# Surrogate-model predictions for real and hypothetical materials

[ML-r2SCAN on a learned potential's paths] triclinic CTa3Zn3 [P-1], Zn hopping between interstitial positions, path: the easiest: activation barrier for hopping = 0.34 eV